{"compound": "FrSeO₂Cl", "space_group": "P2₁/m", "method": "ML-r²SCAN+rVV10 and r²SCAN", "hole polaron mass [m_e]": 5.5}
{"compound": "La₂TiO₅", "space_group": "Cmcm", "method": "ML-r²SCAN", "hole polaron mass [m_e]": 5.9}
{"compound": "ordered InTe₀.₅S₂.₅", "space_group": "P1", "method": "ML-r²SCAN", "hole polaron mass [m_e]": 3.41}
{"compound": "Sr6Ti2Sn3GeO18", "space_group": "R-3", "method": "ML-r²SCAN", "hole polaron mass [m_e]": 6.5}